Estimates, from a fitted model

# ML-estimated direct bandgap [eV]
La₇GaTe₂O₁₈ 5.0
(FH3OH3)3Bi2I9 2.8
TaRhSn 2.2
AgIn₀.₉₆Sn₀.₀₄O₂ 2.9
Ga0.72Y0.28N 3.5
NiAl₂S₄ 1.8
In₇S₁₀ 2.5
Ti0.918Sn0.102S2 0.8